Rough figures, taken from calculations and perturbed at random

approximate HSE gives the complex formed by a S atom occupying a N lattice site and the N vacancy in BN (space group F-43m, #216) (remark: S_N–v_N can rearrange into a lower defect; v_N can rearrange into a lower defect) a binding energy E_b for E_F at the VBM (positive = bound) of -1.22 eV.

approximate HSE predicts that the complex formed by a Hf atom occupying a Zr lattice site and a Si atom occupying a Zr lattice site in baddeleyite (ZrO2) has a binding energy E_b for Hf_Zr^{0} + Si_Zr^{-} -> (Hf_Zr-Si_Zr)^{-} (positive = bound) of -0.16 eV.

approximate HSE predicts that the complex formed by an As atom occupying a Si lattice site and the O vacancy in alpha-quartz SiO2 (remark: the host may rearrange around As_Si–v_O(+1)) has a binding energy E_b for As_Si^{+} + V_O^{0} -> (As_Si-V_O)^{+} (positive = bound) of 2.27 eV.

approximate HSE gives the complex formed by a Re atom occupying a W lattice site and the W vacancy in 2H-WSe2 (remark: the donor level of Re_W is probably too deep) a binding energy E_b for neutral pair from neutral constituents (positive = bound) of 1.34 eV.

approximate HSE predicts that the complex formed by a Ge atom occupying an Y lattice site and a Si atom occupying an Y lattice site in cubic Y2O3 has a binding energy E_b for Ge_Y^{+} + Si_Y^{2+} -> (Ge_Y-Si_Y)^{3+} (positive = bound) of 0.66 eV.

approximate HSE predicts that the complex formed by a Mg atom occupying a Hf lattice site and a Li interstitial defect in monoclinic HfO2 (space group P21/c, #14) has a binding energy E_b for Mg_Hf^{2-} + Li_i^{+} -> (Mg_Hf-Li_i)^{-} (positive = bound) of 1.72 eV.

approximate HSE gives Ga on Al's site next to interstitial O in α-Al2O3 (space group R-3c) (remark: the host may rearrange around Ga_Al–O_i(+2); the host may rearrange around O_i(+2)) a binding energy E_b for E_F at the VBM (positive = bound) of 0.1 eV.

approximate HSE gives the complex formed by a La atom occupying a Sr lattice site and a La atom occupying a Sr lattice site in tetragonal SrTiO3 (remark: sensitive to the host's soft mode; the perfect host can distort, which the reference lacks) a binding energy E_b for neutral pair from neutral constituents (positive = bound) of -0.08 eV.

approximate HSE predicts that the complex formed by substitutional Al and substitutional Sb in c-Si has a binding energy E_b for E_F at the CBM (positive = bound) of 0.49 eV.

approximate HSE gives the complex formed by a Ti atom occupying an Al lattice site and a Zr atom occupying an Al lattice site in wurtzite AlN a binding energy E_b for E_F at the CBM (positive = bound) of 0.69 eV.

approximate HSE predicts that Cl on Te's site next to Cl on Te's site in ZnTe (space group F-43m) (remark: the host may rearrange around Cl_Te–Cl_Te(-2); the host may rearrange around Cl_Te(-1)) has a binding energy E_b for Cl_Te^{-} + Cl_Te^{-} -> (Cl_Te-Cl_Te)^{2-} (positive = bound) of 0.12 eV.

approximate HSE predicts that the complex formed by an Al atom occupying a Ti lattice site and the O vacancy in anatase TiO2 (space group I41/amd, #141) has a binding energy E_b for neutral pair from neutral constituents (positive = bound) of 3.03 eV.

approximate HSE predicts that the complex formed by a F interstitial defect and a F interstitial defect in InGaZnO4 (space group P2/m, #10) (ordered alloy phase) (remark: F_i can rearrange into a lower defect) has a binding energy E_b for E_F at midgap (positive = bound) of 1.6 eV.

approximate HSE predicts that a vacancy of Si next to a vacancy of Si in 4H-SiC (space group P63mc) (remark: v_Si–v_Si(-3) can rearrange into a lower defect; the host may rearrange around v_Si–v_Si(-3); v_Si can rearrange into a lower defect) has a binding energy E_b for V_Si^{2-} + V_Si^{-} -> (V_Si-V_Si)^{3-} (positive = bound) of -1.31 eV.

approximate HSE gives the complex formed by a Ta atom occupying a Sn lattice site and a Zn atom occupying a Sn lattice site in rutile SnO2 a binding energy E_b for E_F at midgap (positive = bound) of 1.41 eV.

approximate HSE predicts that the complex formed by a Sn atom occupying a Zn lattice site and a Sn atom occupying a Zn lattice site in wurtzite ZnO has a binding energy E_b for Sn_Zn^{+} + Sn_Zn^{+} -> (Sn_Zn-Sn_Zn)^{2+} (positive = bound) of -0.15 eV.

approximate HSE predicts that the complex formed by an Al atom occupying a Si lattice site and the N vacancy in beta-Si3N4 (space group P63/m, #176) has a binding energy E_b for neutral pair from neutral constituents (positive = bound) of 4.05 eV.

approximate HSE gives the complex formed by a Si atom occupying a Hf lattice site and a H interstitial defect in ordered Hf0.5Zr0.5O2 (space group Pc, #7) (ordered alloy phase) a binding energy E_b for Fermi level at the host's own trapped hole's level (positive = bound) of 0.2 eV.

approximate HSE gives Ga on In's site next to Sn on In's site in bixbyite In2O3 (space group Ia-3) a binding energy E_b for Ga_In^{0} + Sn_In^{+} -> (Ga_In-Sn_In)^{+} (positive = bound) of -0.32 eV.

approximate HSE gives the complex formed by a Mg atom occupying an Al lattice site and a Mg atom occupying an Al lattice site in rhombohedral LaAlO3 (space group R-3c, #167) (remark: the host may rearrange around Mg_Al–Mg_Al(+1)) a binding energy E_b for Mg_Al^{0} + Mg_Al^{+} -> (Mg_Al-Mg_Al)^{+} (positive = bound) of 0.45 eV.

approximate HSE predicts that the complex formed by a Cl atom occupying a Se lattice site and the Zn vacancy in cubic ZnSe has a binding energy E_b for neutral pair from neutral constituents (positive = bound) of 2.82 eV.

approximate HSE predicts that the complex formed by a N atom occupying an O lattice site and a H interstitial defect in monoclinic Ga2O3 has a binding energy E_b for N_O^{+} + H_i^{+} -> (N_O-H_i)^{2+} (positive = bound) of -0.32 eV.

approximate HSE predicts that the complex formed by an O atom occupying a S lattice site and a Re atom occupying a W lattice site in 2H-WS2 (remark: the donor level of Re_W is probably too deep) has a binding energy E_b for E_F at midgap (positive = bound) of -0.66 eV.

approximate HSE predicts that the Bi–vacancy pair in diamond-cubic Ge has a binding energy E_b for neutral pair from neutral constituents (positive = bound) of 2.07 eV.